Estimates, from a fitted model

For each compound: ML-estimated bulk modulus [GPa]; ML-estimated Debye characteristic temperature [K]
La2Mn3P8Zn6, 71, 341
Na2Cu(WO4)2, 71, 328
Ga0.96Ge0.04, 61, 277
Eu2Ta3W3Br3O17, 63, 264
HgPd2O4, 151, 246
Ba6TiV6O23, 60, 335
Ba2NiN14, 34.6, 278
CoCu2Ge7, 105, 334
Cs0.83Fe1.72Se1.99S0.01, 21.7, 167
Bi(YbO2)3, 124, 342
NaLaSi3O8, 77, 475
RbCoS2, 34.5, 244
AlTi3NO, 191, 633
La3Ta1.92Nb0.08N6, 167, 387
Gd23S6 (Fm-3m), 55, 201
Cl2Ta4O13, 77, 296
LiGeMn0.03B0.97O4, 93, 600
KSn2, 23.2, 178
Ca2EuPbBrF7, 65, 292
RbAlSiO4, 54, 445
SnTa2C, 205, 297
Li4Zr3Ti3S2O20, 92, 517
Sr3I2O2, 35.3, 196
La0.2Pr0.8Br3, 30.5, 172
BeF, 42.5, 567
Yb2AlScO6, 183, 517
Mn3AlP, 112, 447
NdRu2Al2C, 147, 377
Re3As4 (#12), 171, 342
S3N8 (P63/m), 10.6, 219
Co0.95Fe0.05, 184, 449
SC (R-3m), 4.32, 147